A fitted model's guesses for materials that may not exist:

Compound	Symmetry	Case	Theory	Result
MgCaO2	Cmcm	-	ML-r2SCAN and HSE06	electronic part of the relative permittivity (εel) 3.07
AlFeTb	P-62m	-	ML-r²SCAN	shear modulus of elasticity 40.0 GPa
VO(SO4)·5H2O	Pmn21	temp. 300 K	ML-r2SCAN+U	isotopically pure lattice thermal conductivity 1.92 W m-1 K-1
In2AgAsSe2	Cc	temperature: 300	ML-r2SCAN+rVV10	isotopically pure average lattice thermal conductivity at 300 K (r2SCAN, BTE) 1.11 W m-1 K-1